# Properties predicted by machine learning for materials that may not exist

With ML-r²SCAN+rVV10, we obtain for bilayer PtCd (remark: this method failed a lab check) an ideal work of separation of 0.48 J m⁻².

Calculations on double-layer PdI2O6 with ML-r²SCAN+rVV10 (remark: this method failed a lab check) yield an ideal work of separation of 0.80 J m⁻².